Machine-learning estimates, not calculations

ML-predicted r²SCAN+rVV10 run on I4/m Nb4N5(100) on Fm-3m NdSe(100) finished: ideal work of separation (W_sep) = 1.95 J/m^2
ML-predicted r²SCAN+rVV10 run on cubic PtSn2 (111) on a hexagonal Si3N4 (11-20) substrate (remark: this method failed a lab check: work of separation) finished: ideal work of separation (W_sep) = 1.57 J/m^2
ML-predicted r²SCAN+rVV10 run on P4/mmm TiAl(001) on P42/mnm IrO2(101) finished: ideal work of separation (W_sep) = 7.08 J/m^2
ML-predicted r²SCAN+rVV10 run on delafossite PtCoO2 (01-12) on a monoclinic AlNbO4 (001) substrate (remark: this method failed a lab check: work of separation) finished: ideal work of separation (W_sep) = 1.19 J/m^2
ML-predicted r²SCAN+rVV10 run on P6/mmm ZrB2(10-11) on P-3m1 Ti2O(01-11) finished: ideal work of separation (W_sep) = 3.26 J/m^2
ML-predicted r²SCAN+rVV10 run on Ni (001) bonded to C54-structured TiSi2 (001) (remark: this method has passed no lab check, and failed one on pairs that react) finished: separation work = 5.1 J/m^2
ML-predicted r²SCAN+rVV10 run on CrB-type TaB (001) on a fluorite CaF2 (111) substrate (remark: this method failed a lab check: work of separation) finished: ideal work of separation (W_sep) = 0.88 J/m^2
ML-predicted r²SCAN+rVV10 run on orthorhombic PdSi (011) on a cubic LuS (100) substrate finished: ideal work of separation (W_sep) = 1.93 J/m^2
ML-predicted r²SCAN+rVV10 run on P2/c InNbO4(110) on R-3m RbYS2(11-20) finished: ideal work of separation (W_sep) = 1.12 J/m^2
ML-predicted r²SCAN+rVV10 run on Ce (001) bonded to Si-terminated Mo3Si (110) (remark: this method has passed no lab check, and failed one on pairs that react) finished: separation work = 3.16 J/m^2
ML-predicted r²SCAN+rVV10 run on Fd-3m LaRh2(110) on Fm-3m Al(100) finished: ideal work of separation (W_sep) = 3.55 J/m^2
ML-predicted r²SCAN+rVV10 run on α2-Ti3Al (10-10) on a cubic TaC (100) substrate finished: ideal work of separation (W_sep) = 3.26 J/m^2
ML-predicted r²SCAN+rVV10 run on anti-ThCr2Si2-type Gd2BiO2 (001) on a WC-type MoP (0001) substrate finished: ideal work of separation (W_sep) = 3.34 J/m^2
ML-predicted r²SCAN+rVV10 run on Pnnm Pd2B(110) on Pm-3m CoGa(110) finished: ideal work of separation (W_sep) = 2.59 J/m^2
ML-predicted r²SCAN+rVV10 run on cubic Ir (100) on a hexagonal Zr5Si3 (10-10) substrate finished: ideal work of separation (W_sep) = 6.22 J/m^2
ML-predicted r²SCAN+rVV10 run on orthorhombic FeAl6 (001) on a rhombohedral GeSb2Te4 (0001) substrate (remark: this method failed a lab check: work of separation) finished: ideal work of separation (W_sep) = 1 J/m^2
ML-predicted r²SCAN+rVV10 run on tetragonal BaTiO3 (100) on a tetragonal CdZnTe2 (001) [zincblende (100)] substrate finished: ideal work of separation (W_sep) = 0.67 J/m^2
ML-predicted r²SCAN+rVV10 run on Fm-3m Pd(111) on P4/mmm K2PdCl4(001) (remark: this method failed a lab check: work of separation) finished: ideal work of separation (W_sep) = 0.45 J/m^2
ML-predicted r²SCAN+rVV10 run on tetragonal Sr2TiO4 (110) on a monoclinic AlWO4 (20-1) substrate finished: ideal work of separation (W_sep) = 1.55 J/m^2
ML-predicted r²SCAN+rVV10 run on hexagonal Ti (10-10) on a tetragonal V3B2 (110) substrate finished: ideal work of separation (W_sep) = 6.03 J/m^2
ML-predicted r²SCAN+rVV10 run on Pm-3m VTc(111) on P63/mmc MnTe(0001) (remark: this method failed a lab check: work of separation) finished: ideal work of separation (W_sep) = 2.27 J/m^2
ML-predicted r²SCAN+rVV10 run on tetragonal PbClF (001) on a cubic GaAs (110) substrate finished: ideal work of separation (W_sep) = 0.23 J/m^2
ML-predicted r²SCAN+rVV10 run on TaN (11-20) (P-6m2) on a monoclinic LuNbO4 (110) substrate (remark: this method failed a lab check: work of separation) finished: ideal work of separation (W_sep) = 1.94 J/m^2
ML-predicted r²SCAN+rVV10 run on monoclinic Pd5B2 (201) on an orthorhombic CsCuO (010) substrate (remark: this method failed a lab check: work of separation) finished: ideal work of separation (W_sep) = 0.83 J/m^2